* Si$_{0.96875}$Ge$_{0.03125}$/Si$_{0.65625}$Ge$_{0.34375}$ on a (001) Si$_{0.25}$Ge$_{0.75}$ substrate: ML-HSE06 + spin-orbit coupling (remark: this method failed a lab check) valence band discontinuity ΔE$_{v}$ (positive if higher in Si$_{0.96875}$Ge$_{0.03125}$) -0.15 eV
* Zn$_{0.4375}$Cd$_{0.5625}$Se/GaAs$_{0.1875}$P$_{0.8125}$ on a (001) GaAs substrate: ML-HSE06 + spin-orbit coupling (remark: this method failed a lab check) valence band discontinuity ΔE$_{v}$ (positive if higher in Zn$_{0.4375}$Cd$_{0.5625}$Se) -0.47 eV
* Al$_{0.0625}$Ga$_{0.9375}$As/InAs$_{0.8125}$Sb$_{0.1875}$ on a (001) Zn$_{0.625}$Cd$_{0.375}$Se substrate: ML-HSE06 + spin-orbit coupling (remark: this method failed a lab check) valence band discontinuity ΔE$_{v}$ (positive if higher in Al$_{0.0625}$Ga$_{0.9375}$As) -0.42 eV
* InAs0.8125Sb0.1875/Al0.6875Ga0.3125Sb on InAs0.5P0.5(110): ML-HSE06 + spin-orbit coupling (remark: this method failed a lab check) valence band discontinuity ΔE$_{v}$ (positive if higher in InAs$_{0.8125}$Sb$_{0.1875}$) -0.15 eV
* Al$_{0.125}$Ga$_{0.875}$As$_{0.25}$P$_{0.75}$/Al$_{0.25}$Ga$_{0.75}$P on a (001) GaP substrate: ML-HSE06 + spin-orbit coupling (remark: this method failed a lab check) valence band discontinuity ΔE$_{v}$ (positive if higher in Al$_{0.125}$Ga$_{0.875}$As$_{0.25}$P$_{0.75}$) 0.29 eV
* In$_{0.5625}$Ga$_{0.4375}$As/In$_{0.25}$Ga$_{0.75}$As on a (001) InAs$_{0.4375}$P$_{0.5625}$ substrate: ML-HSE06 + spin-orbit coupling (remark: this method failed a lab check) valence band discontinuity ΔE$_{v}$ (positive if higher in In$_{0.5625}$Ga$_{0.4375}$As) -0.12 eV
* In$_{0.5}$Al$_{0.5}$P/Al$_{0.75}$Ga$_{0.25}$As$_{0.5625}$P$_{0.4375}$ on a (001) AlAs substrate: ML-HSE06 + spin-orbit coupling (remark: this method failed a lab check) valence band discontinuity ΔE$_{v}$ (positive if higher in In$_{0.5}$Al$_{0.5}$P) -0.23 eV
* In$_{0.5}$Ga$_{0.5}$As/In$_{0.5}$Ga$_{0.5}$As$_{0.5}$P$_{0.5}$ on a (001) AlAs$_{0.625}$Sb$_{0.375}$ substrate: ML-HSE06 + spin-orbit coupling (remark: this method failed a lab check) valence band discontinuity ΔE$_{v}$ (positive if higher in In$_{0.5}$Ga$_{0.5}$As) 0.15 eV
* In$_{0.25}$Ga$_{0.75}$As$_{0.3125}$Sb$_{0.6875}$/InAs on a (001) AlAs$_{0.75}$Sb$_{0.25}$ substrate: ML-HSE06 + spin-orbit coupling (remark: this method failed a lab check) valence band discontinuity ΔE$_{v}$ (positive if higher in In$_{0.25}$Ga$_{0.75}$As$_{0.3125}$Sb$_{0.6875}$) 0.57 eV
* Cd$_{0.9375}$Mg$_{0.0625}$S/Zn$_{0.5}$Mg$_{0.5}$Se on a (110) GaAs substrate: ML-HSE06 + spin-orbit coupling (remark: this method failed a lab check) valence band discontinuity ΔE$_{v}$ (positive if higher in Cd$_{0.9375}$Mg$_{0.0625}$S) -0.19 eV
* In0.4375Ga0.5625As/In0.3125Al0.625Ga0.0625As0.5Sb0.5 on In0.125Al0.875As(001): ML-HSE06 + spin-orbit coupling (remark: this method failed a lab check) valence band discontinuity ΔE$_{v}$ (positive if higher in In$_{0.4375}$Ga$_{0.5625}$As) -0.33 eV
* Al$_{0.1875}$Ga$_{0.8125}$As$_{0.4375}$Sb$_{0.5625}$/In$_{0.625}$Ga$_{0.375}$As on a (001) InP substrate: ML-HSE06 + spin-orbit coupling (remark: this method failed a lab check) valence band discontinuity ΔE$_{v}$ (positive if higher in Al$_{0.1875}$Ga$_{0.8125}$As$_{0.4375}$Sb$_{0.5625}$) 0.33 eV
* AlAs$_{0.1875}$P$_{0.8125}$/Al$_{0.375}$Ga$_{0.625}$As$_{0.625}$P$_{0.375}$ on a (001) In$_{0.1875}$Al$_{0.8125}$P substrate: ML-HSE06 + spin-orbit coupling (remark: this method failed a lab check) valence band discontinuity ΔE$_{v}$ (positive if higher in AlAs$_{0.1875}$P$_{0.8125}$) -0.61 eV
* In$_{0.0625}$Ga$_{0.9375}$N/InSb on a (0001) In$_{0.125}$Al$_{0.875}$N substrate: ML-HSE06 + spin-orbit coupling (remark: this method failed a lab check) valence band discontinuity ΔE$_{v}$ (positive if higher in In$_{0.0625}$Ga$_{0.9375}$N) -2.07 eV
* InAs$_{0.0625}$P$_{0.9375}$/In$_{0.5}$Al$_{0.5}$As on a (001) InP substrate: ML-HSE06 + spin-orbit coupling (remark: this method failed a lab check) valence band discontinuity ΔE$_{v}$ (positive if higher in InAs$_{0.0625}$P$_{0.9375}$) -0.13 eV
* Al$_{0.1875}$Ga$_{0.8125}$As/AlP on a (001) InAs substrate: ML-HSE06 + spin-orbit coupling (remark: this method failed a lab check) valence band discontinuity ΔE$_{v}$ (positive if higher in Al$_{0.1875}$Ga$_{0.8125}$As) 0.62 eV
* Al$_{0.625}$Ga$_{0.375}$As$_{0.25}$P$_{0.75}$/In$_{0.6875}$Ga$_{0.3125}$As$_{0.1875}$P$_{0.8125}$ on a (001) GaAs substrate: ML-HSE06 + spin-orbit coupling (remark: this method failed a lab check) valence band discontinuity ΔE$_{v}$ (positive if higher in Al$_{0.625}$Ga$_{0.375}$As$_{0.25}$P$_{0.75}$) -0.31 eV
* Si0.5Ge0.5/Si0.25Ge0.75 on Si0.75Ge0.25(001): ML-HSE06 + spin-orbit coupling (remark: this method failed a lab check) valence band discontinuity ΔE$_{v}$ (positive if higher in Si$_{0.5}$Ge$_{0.5}$) -0.27 eV
* Si$_{0.28125}$Ge$_{0.71875}$/In$_{0.75}$Al$_{0.25}$As on a (001) GaAs substrate: ML-HSE06 + spin-orbit coupling (remark: this method failed a lab check) valence band discontinuity ΔE$_{v}$ (positive if higher in Si$_{0.28125}$Ge$_{0.71875}$) 0.24 eV
* In0.375Al0.625As0.1875P0.8125/Al0.4375Ga0.5625As0.75P0.25 on GaAs(001): ML-HSE06 + spin-orbit coupling (remark: this method failed a lab check) valence band discontinuity ΔE$_{v}$ (positive if higher in In$_{0.375}$Al$_{0.625}$As$_{0.1875}$P$_{0.8125}$) -0.38 eV
* In$_{0.375}$Ga$_{0.625}$As/Al$_{0.875}$Ga$_{0.125}$As on a (001) GaAs substrate: ML-HSE06 + spin-orbit coupling (remark: this method failed a lab check) valence band discontinuity ΔE$_{v}$ (positive if higher in In$_{0.375}$Ga$_{0.625}$As) 0.65 eV
* InP/Hg$_{0.125}$Cd$_{0.8125}$Mg$_{0.0625}$S$_{0.9375}$Se$_{0.0625}$ on a (001) Zn$_{0.375}$Cd$_{0.625}$Se substrate: ML-HSE06 + spin-orbit coupling (remark: this method failed a lab check) valence band discontinuity ΔE$_{v}$ (positive if higher in InP) 0.76 eV
* AlAs0.375Sb0.625/In0.1875Ga0.8125Sb on InAs(001): ML-HSE06 + spin-orbit coupling (remark: this method failed a lab check) valence band discontinuity ΔE$_{v}$ (positive if higher in AlAs$_{0.375}$Sb$_{0.625}$) -0.66 eV
* In0.5Al0.1875Ga0.3125As/Ge on AlAs0.875Sb0.125(001): ML-HSE06 + spin-orbit coupling (remark: this method failed a lab check) valence band discontinuity ΔE$_{v}$ (positive if higher in In$_{0.5}$Al$_{0.1875}$Ga$_{0.3125}$As) -0.58 eV
* In0.25Al0.125Ga0.625N/In0.125Ga0.875N on GaN(0001): ML-HSE06 + spin-orbit coupling (remark: this method failed a lab check) valence band discontinuity ΔE$_{v}$ (positive if higher in In$_{0.25}$Al$_{0.125}$Ga$_{0.625}$N) 0.04 eV
* Al$_{0.0625}$Ga$_{0.9375}$Sb/AlAs$_{0.25}$Sb$_{0.75}$ on a (001) InAs$_{0.875}$P$_{0.125}$ substrate: ML-HSE06 + spin-orbit coupling (remark: this method failed a lab check) valence band discontinuity ΔE$_{v}$ (positive if higher in Al$_{0.0625}$Ga$_{0.9375}$Sb) 0.58 eV
* AlAs$_{0.1875}$P$_{0.8125}$/Zn$_{0.5625}$Cd$_{0.3125}$Mg$_{0.125}$S$_{0.625}$Se$_{0.375}$ on a (001) InP substrate: ML-HSE06 + spin-orbit coupling (remark: this method failed a lab check) valence band discontinuity ΔE$_{v}$ (positive if higher in AlAs$_{0.1875}$P$_{0.8125}$) 0.62 eV
* Si$_{0.59375}$Ge$_{0.40625}$/Ge$_{0.875}$Sn$_{0.125}$ on a (110) Ge substrate: ML-HSE06 + spin-orbit coupling (remark: this method failed a lab check) valence band discontinuity ΔE$_{v}$ (positive if higher in Si$_{0.59375}$Ge$_{0.40625}$) -0.64 eV
* InAs/In$_{0.125}$Al$_{0.4375}$Ga$_{0.4375}$Sb on a (001) GaSb substrate: ML-HSE06 + spin-orbit coupling (remark: this method failed a lab check) valence band discontinuity ΔE$_{v}$ (positive if higher in InAs) -0.47 eV
* AlAs0.375P0.625/Ge on GaP(001): ML-HSE06 + spin-orbit coupling (remark: this method failed a lab check) valence band discontinuity ΔE$_{v}$ (positive if higher in AlAs$_{0.375}$P$_{0.625}$) -1.64 eV
* In$_{0.3125}$Ga$_{0.6875}$As$_{0.4375}$P$_{0.5625}$/GaAs on a (001) GaAs substrate: ML-HSE06 + spin-orbit coupling (remark: this method failed a lab check) valence band discontinuity ΔE$_{v}$ (positive if higher in In$_{0.3125}$Ga$_{0.6875}$As$_{0.4375}$P$_{0.5625}$) -0.20 eV
* GaAs$_{0.8125}$P$_{0.1875}$/In$_{0.625}$Al$_{0.3125}$Ga$_{0.0625}$P on a (001) Al$_{0.625}$Ga$_{0.375}$As substrate: ML-HSE06 + spin-orbit coupling (remark: this method failed a lab check) valence band discontinuity ΔE$_{v}$ (positive if higher in GaAs$_{0.8125}$P$_{0.1875}$) 0.54 eV